Machine-learning estimates, not calculations

Crystal & Case & Theory & Binding energy for E_F pinned at mid-gap [eV] \\
\hline
wurtzite GaN & nearest-neighbor pair of Te at a N site and Sc at a Ga site & estimated HSE06 & 0.1 \\